Estimates from a network trained on simulations for possibly hypothetical materials (not first-principles results).

Calculations on PmZn<sub>2</sub>Al<sub>2</sub> in I4/mmm with ML-r2SCAN yield a formation energy of -0.50 eV per atom.
Calculations on Ca<sub>4</sub>Ge<sub>4</sub>PdO<sub>13</sub> in Pc (at 300 K) with ML-r2SCAN yield an isotopically pure lattice thermal conductivity of 1.57 W/(m K).
Calculations on Ca<sub>2</sub>N/1L SnO with ML-r2SCAN+rVV10 with HSE06 band edges (remark: this method failed a lab check) yield an electron barrier of 1.60 eV.
With ML-r2SCAN, we obtain for Co<sub>4</sub>In<sub>13</sub> in C2/m a plasma frequency of 2.55 eV.
Calculations on amorphous La-Zr-Al-O-N (cation ratio La:Zr:Al = 45:35:20, N/(N+O) = 0.5) with ML-r2SCAN+rVV10 (remark: a learned potential made the glass) yield a density of 5.51 g/cm³.
Calculations on I-42d MgSiAs2(001) on Pm-3m BaSnO3(100) with ML-r2SCAN+rVV10 with HSE06 band edges yield a valence offset (film less substrate) of 2.51 eV.
Calculations on amorphous KBaO<sub>x</sub> (K:Ba = 82:18) with ML-r2SCAN (remark: a learned potential made the glass) yield a static dielectric constant of 12.0.
With ML-r2SCAN, we obtain for the interchange of one Mo atom and one Dy atom in Dy<sub>2</sub>Mo<sub>3</sub>O<sub>12</sub> in Pbcn (charge: 0) an energy to exchange two nearby atoms of 4.93 eV.